# Properties predicted by machine learning for possibly hypothetical materials

A F self-interstitial in AlF6RbZn (Pnma, orthorhombic) (at the chemical potential limit most favorable to the defect) was studied in ML-r2SCAN with HSE06 band edges (remark: further charges may be stable), where its formation energy at the VBM for charge state -1 equals 4.49 eV. Within ML-r2SCAN+rVV10 with HSE06 band edges, a vacant S site in Cu2In2S5Sn (P1, triclinic) (at the chemical potential limit most favorable to the defect) (remark: further charges may be stable) is found to have a formation energy at the VBM for charge state -1 of 2.40 eV. Al replacing Zr in zirconium disulfide (R-3m, rhombohedral) (at the chemical potential limit most favorable to the defect) was studied in ML-r2SCAN+rVV10 with HSE06 band edges (remark: further charges may be stable), where its formation energy at the VBM for charge state -1 equals 1.93 eV. F on O's site in Mg3(BO3)2 (Pnnm) (in the growth that favours it most) was studied in ML-r2SCAN with HSE06 band edges (remark: further charges may be stable), where its formation energy at the VBM for charge state -1 equals 7.85 eV. F replacing Te in pyrite-type ruthenium ditelluride (at the chemical potential limit most favorable to the defect) was studied in ML-r2SCAN with HSE06 band edges (remark: further charges may be stable), where its formation energy at the VBM for charge state -1 equals 3.12 eV. Within ML-r2SCAN with HSE06 band edges, Si replacing Al in ordered Ga0.5Al0.5P (P-4m2, tetragonal) (at the chemical potential limit most favorable to the defect) (remark: further charges may be stable) is found to have a formation energy at the VBM for charge state -1 of 3.80 eV. Within ML-r2SCAN with HSE06 band edges, Al replacing Sn in CZTSe (I-4, tetragonal) (at the chemical potential limit most favorable to the defect) (remark: further charges may be stable) is found to have a formation energy at the VBM for charge state -1 of 0.66 eV. F replacing Se in Ag3Se4V (P-43m, cubic) (at the chemical potential limit most favorable to the defect) was studied in ML-r2SCAN+rVV10 with HSE06 band edges (remark: further charges may be stable), where its formation energy at the VBM for charge state -1 equals 2.89 eV.